ML estimates for materials that may not exist

Compound & Symmetry & Theory & Imaginary part of the interband dielectric function at 0.75 eV \\
\hline
KCoTe2 & I4/mmm & ML-r²SCAN+rVV10 & 8 \\